# Machine-learning estimates for possibly hypothetical materials

Crystal; Space group; System; Method; Result
AgHfRbS3Te3; P21/c; -; ML-r2SCAN+rVV10; predicted Eg 0.68 eV
Fm-3m PbS(110) on top of R3m InSe(0001); -; -; ML-r2SCAN+rVV10 with HSE06 band edges; hole barrier from PbS into InSe 1.09 eV
CuO4Sc2(110); I41/amd; from the bulk band edges; ML-r2SCAN meta-GGA; ionization energy 5.34 eV
RbS2Sb(100); P21/c; from the bulk band edges; ML-r2SCAN+rVV10; ionization energy 4.92 eV